Estimates for ideal, clean interfaces

Q: What does estimated r2SCAN+rVV10 give for P-3m1 TiTe2(0001) on Pnnm Zr2Se(110)?
A: The work of separation per unit area is 1.85 J/m2.

Q: What does estimated r2SCAN+rVV10 give for P21/m ZrTe3(001) on I4/mmm ZrAl3(001)?
A: The work of separation per unit area is 1.16 J/m2.

Task: estimate the estimated r2SCAN+rVV10 result for the rhodium (111)/C-terminated antiperovskite-type Ti₃AlC (111) interface (remark: this method has passed no lab check, and failed one on pairs that react).
Answer: interface separation energy 5.38 J/m2

Task: estimate the estimated r2SCAN+rVV10 result for Pm-3m HfRu(110) on Fm-3m K2Se(111) (remark: this method failed a lab check: work of separation).
Answer: work of separation per unit area 0.79 J/m2

Task: estimate the estimated r2SCAN+rVV10 result for a cubic titanium carbide (100)/orthorhombic titanium digermanide (001) stack.
Answer: work of separation per unit area 2.05 J/m2

Task: estimate the estimated r2SCAN+rVV10 result for Pm-3n Nb3Pt(111) on P63/mmc Nb2AlC(0001).
Answer: work of separation per unit area 4.4 J/m2

Task: estimate the estimated r2SCAN+rVV10 result for a NaCl-type holmium arsenide (100)/β-Ta₂N (101̄0) stack.
Answer: work of separation per unit area 2.17 J/m2

Task: estimate the estimated r2SCAN+rVV10 result for a hexagonal zinc (0001)/D022 NbGa₃ (101) stack.
Answer: work of separation per unit area 2.08 J/m2

Task: estimate the estimated r2SCAN+rVV10 result for a tetragonal calcium hydride iodide (001)/tetragonal Si₃Ge (210) [diamond structure (310)] stack.
Answer: work of separation per unit area 0.22 J/m2

Task: estimate the estimated r2SCAN+rVV10 result for I4/mcm Ir3Si(001) on P63/mmc Ta3AlC2(0001).
Answer: work of separation per unit area 6.77 J/m2

Task: estimate the estimated r2SCAN+rVV10 result for La(111) on C(111) (diamond structure) (remark: this method failed its lab check).
Answer: interface separation energy 1.81 J/m2

Task: estimate the estimated r2SCAN+rVV10 result for an α-Ti₂Se (010)/orthorhombic bismuth vanadate (001) stack (remark: this method failed a lab check: work of separation).
Answer: work of separation per unit area 2.53 J/m2

Task: estimate the estimated r2SCAN+rVV10 result for an antifluorite potassium sulfide (110)/tetragonal InGaSb₂ (112) [zincblende (110)] stack.
Answer: work of separation per unit area 0.45 J/m2

Q: What does estimated r2SCAN+rVV10 give for P3121 GeO2(01-11) on Fm-3m HfO2(110)?
A: The work of separation per unit area is 1.45 J/m2.

Q: What does estimated r2SCAN+rVV10 give for a hexagonal Nb₃Se₄ (101̄0)/monoclinic CuAl (112̄) stack?
A: The work of separation per unit area is 1.62 J/m2.

Q: What does estimated r2SCAN+rVV10 give for the strontium (001)/rock salt-type niobium carbide (110) interface (remark: this method has passed no lab check, and failed one on pairs that react)?
A: The interface separation energy is 2.42 J/m2.

Task: estimate the estimated r2SCAN+rVV10 result for P21/m TaSe3(001) on Pnma MoGe2(001).
Answer: work of separation per unit area 1.67 J/m2

Q: What does estimated r2SCAN+rVV10 give for P42/mnm TaO2(100) on P42/mbc SeO2(100) (remark: this method failed a lab check: work of separation)?
A: The work of separation per unit area is 1.03 J/m2.

Q: What does estimated r2SCAN+rVV10 give for a cubic Laves phase ScNi₂ (111)/tetragonal ditantalum silicide (112) stack?
A: The work of separation per unit area is 4.97 J/m2.

Task: estimate the estimated r2SCAN+rVV10 result for a hexagonal Zr₅Si₃ (101̄0)/cubic aluminum phosphide (110) stack (remark: this method failed a lab check: work of separation).
Answer: work of separation per unit area 2.55 J/m2

Task: estimate the estimated r2SCAN+rVV10 result for P-6m2 LiPd(0001) on Pnnm CrB4(100).
Answer: work of separation per unit area 3.61 J/m2

Q: What does estimated r2SCAN+rVV10 give for a hexagonal hafnium diboride (0001)/cubic thorium mononitride (100) stack?
A: The work of separation per unit area is 3.73 J/m2.

Task: estimate the estimated r2SCAN+rVV10 result for a tetragonal copper dialuminide (101)/tetragonal barium tritelluride (100) stack (remark: this method failed a lab check: work of separation).
Answer: work of separation per unit area 1.25 J/m2

Q: What does estimated r2SCAN+rVV10 give for Cmcm Pd3S(001) on F-43m CdSe(110) (remark: this method failed a lab check: work of separation)?
A: The work of separation per unit area is 1.26 J/m2.

Task: estimate the estimated r2SCAN+rVV10 result for an orthorhombic nickel monosilicide (011)/MoSi2-type TaNi₂ (001) stack.
Answer: work of separation per unit area 4.09 J/m2

Task: estimate the estimated r2SCAN+rVV10 result for a L10 NbIr (101)/tetragonal Sr₄As₂O (001) stack (remark: this method failed a lab check: work of separation).
Answer: work of separation per unit area 1.82 J/m2

Q: What does estimated r2SCAN+rVV10 give for Cu(001) on B-ended ReB2(0001) (rhenium diboride structure) (remark: this method has passed no lab check, and failed one on pairs that react)?
A: The interface separation energy is 2.94 J/m2.

Q: What does estimated r2SCAN+rVV10 give for a cubic SrN₂O₆ (110)/cubic copper tantalum selenide (110) stack?
A: The work of separation per unit area is 0.56 J/m2.

Task: estimate the estimated r2SCAN+rVV10 result for a hexagonal nickel antimonide (0001)/AlB2-type yttrium disilicide (101̄0) stack.
Answer: work of separation per unit area 3.05 J/m2

Q: What does estimated r2SCAN+rVV10 give for a bcc sodium (110)/monoclinic vanadium pentoxide (001) stack (remark: this method failed a lab check: work of separation)?
A: The work of separation per unit area is 2.89 J/m2.

Task: estimate the estimated r2SCAN+rVV10 result for a tetragonal InGaAs₂ (112) [zincblende (110)]/cubic rubidium hydride (110) stack.
Answer: work of separation per unit area 1.12 J/m2

Task: estimate the estimated r2SCAN+rVV10 result for a cubic tantalum carbide (100)/tetragonal Y₂BiO₂ (103) stack.
Answer: work of separation per unit area 1.38 J/m2